Estimated by a model fitted to DFT

Task: estimate the ML-HSE06 result for the 1NN complex of the Ti-on-In substitution with an interstitial Ni atom in zinc-blende InP.
Answer: binding energy (positive if they attract) (Ti_In(0) + Ni_i(0) → Ti_In–Ni_i(0)) 0.22 eV

Task: estimate the surrogate HSE06 result for Sb on the Ga site next to Y in place of one Ga atom in wurtzite GaN (P63mc).
Answer: binding energy (positive if they attract) (between neutral defects) 0.03 eV

Q: What does surrogate HSE06 give for the Ta_Hf-Cr_i pair in ferroelectric orthorhombic HfO2?
A: The association energy for Ta_Hf(-1) + Cr_i(-2) → Ta_Hf–Cr_i(-3) is 0.98 eV.

Task: estimate the ML-predicted HSE06 result for the nearest-neighbour pair of a single Cl atom replacing N and one Br atom in place of a host N atom in wurtzite AlN.
Answer: pair binding energy for a Fermi level at the conduction band's bottom 0.44 eV

Q: What does estimated HSE06 give for a complex of a N_O substitution and a Te_O substitution in Si2N2O (Cmc21)?
A: The binding energy with the Fermi level at the conduction band's bottom is -0.57 eV.

Task: estimate the surrogate HSE06 result for Ag occupying one Si site paired with the Al-on-Si substitution at nearest-neighbour distance in c-Si.
Answer: binding energy with the Fermi level at the conduction band's bottom 0.37 eV

Q: What does ML-HSE06 give for interstitial C beside substitutional Ta on the Zn sublattice in wurtzite ZnO (P63mc)?
A: The binding energy at E_F = mid-gap is -0.34 eV.

Task: estimate the surrogate HSE06 result for one Sr atom in place of a host Hf atom immediately neighbouring a vacant Hf site in HfZrO4 (Pc) (an ordered alloy).
Answer: binding energy of the complex formed via Sr_Hf(-2) + v_Hf(-4) → Sr_Hf–v_Hf(-6) -0.71 eV

Q: What does surrogate HSE06 give for a single Zn atom replacing Si adjacent to substitutional Ti on the Zr site in ZrSiO4 (I41/amd)?
A: The binding energy, neutral complex from neutral partners is 0.49 eV.

Task: estimate the ML-predicted HSE06 result for a complex of Ca in place of one Be atom and Ta replacing a Be atom in wurtzite BeO.
Answer: binding energy (positive if they attract) (Ca_Be(0) + Ta_Be(+1) → Ca_Be–Ta_Be(+1)) 0.36 eV

Q: What does ML-estimated HSE06 give for phosphorus replacing a carbon atom beside bismuth at a silicon site in 4H-SiC (P63mc)?
A: The binding energy of the pair in charge state 0 is 0.58 eV.

Task: estimate the ML-HSE06 result for the Zr-on-Hf substitution next to Ti at a site normally held by Hf in hafnon, HfSiO4.
Answer: energy released by the reaction Ti_Hf(0) + Zr_Hf(0) → Ti_Hf–Zr_Hf(0) -0.02 eV

Q: What does ML-predicted HSE06 give for substitutional C on the O site in the first coordination shell of an extra Co atom between lattice sites in rhombohedral LaAlO3?
A: The energy released by the reaction C_O(+2) + Co_i(+2) → C_O–Co_i(+4) is 0.56 eV.

Task: estimate the estimated HSE06 result for interstitial O beside As in place of one C atom in diamond.
Answer: binding energy, neutral complex from neutral partners 0.69 eV

Q: What does ML-predicted HSE06 give for interstitial copper beside a missing cadmium atom in sphalerite-type CdTe?
A: The reaction energy gain for v_Cd(0) + Cu_i(+1) → v_Cd–Cu_i(+1) is 0.42 eV.

Task: estimate the ML-HSE06 result for the Sn_Si-V_Si complex in alpha-quartz SiO2.
Answer: binding energy (positive if they attract) (Fermi level at mid-gap) 2.23 eV